Surrogate-model predictions

| crystal | functional | remark | work of separation (WoS) [J m⁻²] |
|---|---|---|---|
| α-MoB(001) deposited on monoclinic ScNbO4(110) | ML-r2SCAN+rVV10 | this method failed a lab check: work of separation | 1.16 |
| orthorhombic V2B3(010) deposited on hexagonal InN(11-20) | ML-r2SCAN+rVV10 | this method failed a lab check: work of separation | 3.06 |
| C49 ZrSi2(010) deposited on scheelite-type SrZnF4(001) | ML-r2SCAN+rVV10 | this method failed a lab check: work of separation | 1.39 |
| cubic Ir(111) deposited on rhombohedral Te4O9(0001) | ML-r2SCAN+rVV10 | this method failed a lab check: work of separation | 1.29 |
| P4/mmm FePt(101) on Pmc21 InGaN2(010) [wurtzite (10-10)] | ML-r2SCAN+rVV10 | this method failed a lab check: work of separation | 1.96 |
| Pm-3m RuAl(100) on P63/mmc PtSn(10-11) | ML-r2SCAN+rVV10 | - | 4.49 |
| orthorhombic Y3Ge5(001) deposited on rhombohedral NiS(02-21) | ML-r2SCAN+rVV10 | - | 1.81 |
| rhombohedral TlSbTe2(01-12) deposited on rhombohedral RbTbSe2(10-14) | ML-r2SCAN+rVV10 | - | 0.4 |